Surrogate-model predictions

## film of cubic Fe(111) on InSe(0001) (P-6m2)
ML-r2SCAN+rVV10 results
remark: this method failed a lab check: work of separation
W_sep: 1.5 J/m2

## film of orthorhombic SrZrO3(101) on cubic SiGe(110)
ML-r2SCAN+rVV10 results
W_sep: 1.2 J/m2

## film of cubic ZrRh3(111) on rhombohedral ZnSnF6(01-12)
ML-r2SCAN+rVV10 results
remark: this method failed a lab check: work of separation
W_sep: 1 J/m2

## film of fcc Pd(111) on trigonal La2O3(0001)
ML-r2SCAN+rVV10 results
remark: this method failed a lab check: work of separation
W_sep: 1.3 J/m2

## film of β-Ta2N(10-10) on tetragonal TeO2(100)
ML-r2SCAN+rVV10 results
remark: this method failed a lab check: work of separation
W_sep: 3.8 J/m2

## film of TaN(10-10) (P-62m) on γ-Li3PO4(100)
ML-r2SCAN+rVV10 results
remark: this method failed a lab check: work of separation
W_sep: 1.3 J/m2

## film of hexagonal SrPd5(10-10) on hexagonal MgB2(0001)
ML-r2SCAN+rVV10 results
W_sep: 3.8 J/m2

## film of cubic TiC(100) on cubic SrTiO3(110)
ML-r2SCAN+rVV10 results
remark: this method failed a lab check: work of separation
W_sep: 0.9 J/m2

## film of tetragonal Bi2O2Se(112) on orthorhombic CaBr2(010)
ML-r2SCAN+rVV10 results
W_sep: 0.6 J/m2

## interface between Na(110) and Pt-terminated PtCoO2(0001) (delafossite type)
ML-r2SCAN+rVV10 results
remark: this method has passed no lab check, and failed one on pairs that react
W_sep: 2.3 J/m2

## film of cubic SrMg(110) on antiperovskite Ti3AlN(110)
ML-r2SCAN+rVV10 results
W_sep: 2.2 J/m2

## film of cubic HfC(100) on tetragonal TiGa3(001)
ML-r2SCAN+rVV10 results
W_sep: 2.4 J/m2

## Cu3Au(111) on Ga2O3(0001) (corundum structure)
ML-r2SCAN+rVV10 results
remark: this method failed a lab check: a work of adhesion's change between two substrates
W_sep: 1.4 J/m2

## film of hexagonal Ho(10-10) on cubic TbHg(110)
ML-r2SCAN+rVV10 results
W_sep: 2.3 J/m2

## Pnma TiB(001) on Fm-3m PbS(100)
ML-r2SCAN+rVV10 results
remark: this method failed a lab check: work of separation
W_sep: 2.8 J/m2

## film of trigonal Zr5Te6(10-10) on 1T-PdTe2(0001)
ML-r2SCAN+rVV10 results
W_sep: 0.8 J/m2